Machine-learning estimates, not calculations

δ-Ni2Si(100) deposited on tetragonal MnIr(110)
functional: ML-estimated r²SCAN+rVV10
ideal work of separation (W_sep): 4.56 J m⁻²

trigonal MgCl2(0001) deposited on rhombohedral KPrS2(0001)
functional: ML-estimated r²SCAN+rVV10
ideal work of separation (W_sep): 0.18 J m⁻²

P63/mmc PdTe(10-10) on P63/mmc Ti3Al(0001)
functional: ML-estimated r²SCAN+rVV10
ideal work of separation (W_sep): 2.63 J m⁻²

Fm-3m HfN(100) on P63/mmc AuSn(10-11)
functional: ML-estimated r²SCAN+rVV10
ideal work of separation (W_sep): 2.08 J m⁻²

Pm-3m LiTl(110) on Pmmn CuTe(001)
functional: ML-estimated r²SCAN+rVV10
ideal work of separation (W_sep): 0.7 J m⁻²

β-Ta2N(0001) deposited on bcc Ta(111)
functional: ML-estimated r²SCAN+rVV10
ideal work of separation (W_sep): 4.72 J m⁻²

monoclinic MgGeO3(110) deposited on rock-salt LiF(100)
functional: ML-estimated r²SCAN+rVV10
ideal work of separation (W_sep): 0.53 J m⁻²

orthorhombic LaRh(001) deposited on tetragonal PdHg(111)
functional: ML-estimated r²SCAN+rVV10
ideal work of separation (W_sep): 2.46 J m⁻²

WC-type MoP(10-10) deposited on emplectite BiCuS2(001)
functional: ML-estimated r²SCAN+rVV10
remark: this method failed a lab check: work of separation
ideal work of separation (W_sep): 0.77 J m⁻²

hexagonal MnBi(10-10) deposited on monoclinic TaSe3(10-1)
functional: ML-estimated r²SCAN+rVV10
ideal work of separation (W_sep): 0.48 J m⁻²

P4/mmm FePt(001) on Pnnm CuSe2(010)
functional: ML-estimated r²SCAN+rVV10
ideal work of separation (W_sep): 2.91 J m⁻²

B2 ErMg(100) deposited on orthorhombic SrHfO3(010)
functional: ML-estimated r²SCAN+rVV10
remark: this method failed a lab check: work of separation
ideal work of separation (W_sep): 2.02 J m⁻²

P63/mmc Co(10-10) on P-62m TaN(10-10)
functional: ML-estimated r²SCAN+rVV10
ideal work of separation (W_sep): 4.02 J m⁻²

hexagonal Pt2Ge(10-11) deposited on tetragonal SnO2(110)
functional: ML-estimated r²SCAN+rVV10
remark: this method failed a lab check: work of separation
ideal work of separation (W_sep): 1.84 J m⁻²

C15 LuIr2(100) deposited on fluorite CaF2(110)
functional: ML-estimated r²SCAN+rVV10
remark: this method failed a lab check: work of separation
ideal work of separation (W_sep): 1.2 J m⁻²

monoclinic Ni3Sn4(100) deposited on hexagonal GaS(0001)
functional: ML-estimated r²SCAN+rVV10
remark: this method failed a lab check: work of separation
ideal work of separation (W_sep): 0.97 J m⁻²